Learned estimates of DFT results for materials that may not exist

[ML-r2SCANh] Ba₃Co₄B₂Pb₃O₁₈ (P4/mmm, no. 123) (remark: without LO-TO splitting): highest optical phonon frequency at Γ = 1203 cm^-1
[ML-r2SCAN+U] Ba3LaMnCrO8 (Amm2) (remark: without LO-TO splitting): highest optical phonon frequency at Γ = 659 cm^-1